Learned estimates of DFT results for known or invented materials:

At the ML-r2SCAN+rVV10 level, Au4Se (P-1) shows a ΔEf of 0.1 eV/atom.

At the ML-HSE06 with spin–orbit coupling level, the In₀.₆₈₇₅Al₀.₁₈₇₅Ga₀.₁₂₅P/In₀.₃₇₅Ga₀.₆₂₅As interface (substrate: AlAs₀.₆₈₇₅P₀.₃₁₂₅(001)) (remark: this method failed a lab check) shows a conduction band discontinuity ΔEc (positive if higher in In₀.₃₇₅Ga₀.₆₂₅As) of -0.5 eV.

According to ML-r2SCAN, a crystalline NbTaN₂ electrode on ZrO₂, interfacial oxygen 2 nm⁻² (remark: a learned potential made the glass; this method failed a lab check) has a gate electrode EWF of 4.0 eV.

According to ML-r2SCAN, RaHgF₄ (C2/c, No. 15) has a hole effective mass mh* of 6 mₑ.

At the ML-r2SCAN+rVV10 level, Na₂Sn₂Se₃ (Cm, No. 8) shows a hole effective mass mh* of 0.5 mₑ.

At the ML-r2SCAN+rVV10 with HSE06 band edges level, the Ti-terminated CaTiO₃(010)/Os(0001) interface shows an n-type barrier height of 0.7 eV.

At the ML-r2SCAN+rVV10 with HSE06 band edges level, Ni₃S₂(101̄1)/BeSe(111)A (remark: this method failed a lab check) shows an n-type barrier height of 2.1 eV.

At the ML-r2SCAN+rVV10 level, Cu₂Hg₂O₅ (P2/c, No. 13) shows an electron effective mass of 1.3 mₑ.

At the ML-r2SCAN+rVV10 level, amorphous titanium silicon tantalum oxide (Ti₀.₅₃Si₀.₂₄Ta₀.₂₃O₂.₁₁₅) (remark: a learned potential made the glass) shows a mass density of 4.5 g/cm3.

According to ML-PBEsol, Tc3Ge (P42/mnm) has a bulk modulus B of 282 GPa.

At the ML-r2SCAN+rVV10 with HSE06 band edges level, a substitutional C impurity at the As site in Ca₃AsCl₃ (Pm3̄m, No. 221) (remark: further charges may be stable) shows a (0/-) CTL above the VBM of 1.2 eV.

According to ML-r2SCAN, amorphous Zr-Ni-P-B alloy (29 at.% Ni, 18 at.% P and 5 at.% B, balance Zr) (remark: a learned potential made the glass) has a per-atom formation energy of -0.7 eV/atom.

At the ML-r2SCAN+rVV10 level, SnGe₄Te₅ (Cm, No. 8) shows a ΔEf of -0.1 eV/atom.

According to ML-HSE06 with spin–orbit coupling, the In₀.₁₈₇₅Al₀.₈₁₂₅As₀.₁₂₅Sb₀.₈₇₅/In₀.₂₅Al₀.₇₅Sb interface (substrate: InP(110)) (remark: this method failed a lab check) has a valence band discontinuity ΔEv (positive if higher in In₀.₁₈₇₅Al₀.₈₁₂₅As₀.₁₂₅Sb₀.₈₇₅) of -0.1 eV.

According to ML-r2SCAN+rVV10, amorphous silicon hafnium strontium oxide (Si₀.₈Hf₀.₁₂Sr₀.₀₈O₁.₉₂) (remark: a learned potential made the glass) has a per-atom formation energy of -3.1 eV/atom.

At the ML-r2SCAN level, a (12̄0)-oriented SrInSe₂ surface (P1, No. 1) shows a surface energy of 0.4 J/m².